Approximate values: calculated results with some random noise added.

The entry for a complex of In at a substitutional site and Sn at a substitutional site (InSi–SnSi) in Si records the approximate r2SCAN meta-GGA ε(0/−) − Ev as 0.1 eV.
With exchange and correlation described by approximate r2SCAN meta-GGA, the ε(2+/+) − Ev for a missing O atom (VO) in alpha-Al2O3 is about 2.7 eV.
At the approximate r2SCAN meta-GGA level, the ε(+/0) − Ev for a complex of an Al atom occupying a Ga lattice site and a B atom occupying a Ga lattice site (AlGa–BGa) in GaN is -0.2 eV.
Using approximate PBE0, we find that the ε(+/0) − Ev for a complex of an Al atom occupying a Hf lattice site and a F atom occupying an O lattice site (AlHf–FO) in HfO2 (Pca21) is 1.11 eV.
Here the ε(0/−) − Ev for a complex of a missing Sb atom and interstitial H (V_Sb–H_i) in GaSb (remark: v_Sb–H_i(-1) can rearrange into a lower defect; v_Sb–H_i can rearrange into a lower defect) is given by approximate HSE06 hybrid DFT as 1.0 eV.
For reference, the approximate HSE06 hybrid DFT ε(+/−) − Ev for F on O's site next to Zr on Si's site in alpha-quartz SiO2 (P3221) is about 5.4 eV.
The approximate HSE06 hybrid DFT result for the ε(0/2−) − Ev of interstitial O (O_i) in beta-Ga2O3 (C2/m) is 2.9 eV.
Q: What is the approximate HSE06 hybrid DFT ε(+/0) − Ev for interstitial O in β-Si3N4 (P63/m)? A: 0.57 eV.
Question: For a complex of a Si atom occupying a Ga lattice site and a missing O atom (SiGa–VO) in InGaZnO4 (P2/m, long-range-ordered alloy), what is the ε(3+/+) − Ev in approximate r2SCAN meta-GGA? Answer: 1.60 eV.
